# Properties predicted by machine learning for possibly hypothetical materials (not simulated directly)

1. CoNi8Pd2 in C2/m: ML-r2SCAN Drude plasma energy ħΩ_p 5.6 eV
2. orthorhombic Al2BPd in Cmme, #67: ML-r2SCAN Drude plasma energy ħΩ_p 4.5 eV
3. monoclinic La5Mg2Ir6 intermetallic in C2/m, #12: ML-r2SCAN Drude plasma energy ħΩ_p 2.4 eV
4. orthorhombic YZr intermetallic in Pmma, #51: ML-r2SCAN Drude plasma energy ħΩ_p 2.9 eV
5. trigonal LaPdZn2As2 (lanthanum palladium zinc arsenide) in P-3m1, #164: ML-r2SCAN Drude plasma energy ħΩ_p 3.5 eV
6. HfZr3C4 in Pbca: ML-r2SCAN Drude plasma energy ħΩ_p 2.9 eV
7. tetragonal Fe5Si3 (iron silicide) in I4/mcm, #140: ML-r2SCAN Drude plasma energy ħΩ_p 1.9 eV
8. monoclinic LiAg3In intermetallic in P2_1/m, #11: ML-r2SCAN Drude plasma energy ħΩ_p 6.8 eV
9. tetragonal SmCo2B2 (samarium cobalt boride) in I4/mmm, #139: ML-r2SCAN Drude plasma energy ħΩ_p 4.2 eV
10. tetragonal Cd5GeSe4 in I4/mmm, #139: ML-r2SCAN+rVV10 Drude plasma energy ħΩ_p 2.3 eV
11. cubic TiRu2Sn intermetallic in Fm-3m, #225: ML-r2SCAN Drude plasma energy ħΩ_p 0.9 eV
12. monoclinic Sr8RhAu2Sn intermetallic in P2/m, #10: ML-r2SCAN Drude plasma energy ħΩ_p 1.9 eV
13. SrSb3O6 in R-3: ML-r2SCAN, from the Fermi surface mean intraband plasma frequency 1.7 eV
14. BaPd2Sn5 in P-4m2: ML-r2SCAN Drude plasma energy ħΩ_p 4.3 eV
15. monoclinic Ga4Mo3N14P9 in C2/c, #15: ML-r2SCAN ħω_p (r²SCAN) 1.1 eV
16. LaRu2Ga3 in P6/mmm: ML-r2SCAN Drude plasma energy ħΩ_p 3.9 eV
17. tetragonal La2PdGe2 (lanthanum palladium germanide) in I4_1md, #109: ML-r2SCAN Drude plasma energy ħΩ_p 1.9 eV
18. hexagonal MnAlZn6Au4 intermetallic in P6_3/mmc, #194: ML-r2SCAN Drude plasma energy ħΩ_p 4.8 eV
19. hexagonal AlN2STi4 in P-6m2, #187: ML-r2SCAN Drude plasma energy ħΩ_p 3.4 eV
20. tetragonal Zr4Au3In intermetallic in P4/mmm, #123: ML-r2SCAN Drude plasma energy ħΩ_p 4.6 eV
21. tetragonal NbCoPt5W5 intermetallic in P4/m, #83: ML-r2SCAN Drude plasma energy ħΩ_p 3.7 eV
22. orthorhombic ScW2Fe9 intermetallic in Immm, #71: ML-r2SCAN Drude plasma energy ħΩ_p 2.8 eV
23. Ti3MnFe3Cu5Pt6 in I4/mmm: ML-r2SCAN Drude plasma energy ħΩ_p 3.3 eV
24. LaCoAl3 in I4mm: ML-r2SCAN Drude plasma energy ħΩ_p 3.5 eV
25. orthorhombic Y5TiNi6 intermetallic in Cmmm, #65: ML-r2SCAN Drude plasma energy ħΩ_p 4.5 eV
26. tetragonal H9NiRh3Si in I4mm, #107: ML-r2SCAN Drude plasma energy ħΩ_p 3.5 eV
27. hexagonal CaTaP3 (calcium tantalum phosphide) in P6_3/mmc, #194: ML-r2SCAN Drude plasma energy ħΩ_p 3.4 eV
28. monoclinic Bi2ZrZn6 intermetallic in Pm, #6: ML-r2SCAN Drude plasma energy ħΩ_p 3.5 eV
29. orthorhombic Ca2BiAu2Zn intermetallic in Ibam, #72: ML-r2SCAN Drude plasma energy ħΩ_p 3.5 eV
30. orthorhombic Lu2Co5Se4 (lutetium cobalt selenide) in Fmmm, #69: ML-r2SCAN Drude plasma energy ħΩ_p 1.7 eV
31. ScGa4Zn8 in I4/mmm: ML-r2SCAN Drude plasma energy ħΩ_p 5.5 eV
32. Sc6SrP2Se3 in C2/m: ML-r2SCAN Drude plasma energy ħΩ_p 2.4 eV